{"formula": "HfTiO4", "sg": "Cmmm", "case": "(100) surface", "xc": "ML-r²SCAN", "ESS − EV (filled surface states) [eV]": 0.170}
{"formula": "CaSe", "sg": "Fm-3m", "case": "(110) surface", "xc": "ML-r2SCAN+U", "ESS − EV (filled surface states) [eV]": 0.405}
{"formula": "BaTaSbO6 (11-20) surface", "sg": "P-31c, No. 163", "xc": "ML-r²SCAN", "ESS − EV (filled surface states) [eV]": 0.489}
{"formula": "KAlSe2 (20-1) surface", "sg": "Cm, No. 8", "xc": "ML-r²SCAN", "ESS − EV (filled surface states) [eV]": 0.249}